Estimates for ideal, clean interfaces

surrogate r²SCAN+rVV10 gives a film of cubic ZrRh$_{3}$(110) on tetragonal Nb$_{4}$O$_{5}$(100) a W$_{sep}$ of 4.3 J/m^2.
surrogate r²SCAN+rVV10 predicts that I4/m CsAgO(110) on P-3m1 MgCl2(0001) has a W$_{sep}$ of 0.2 J/m^2.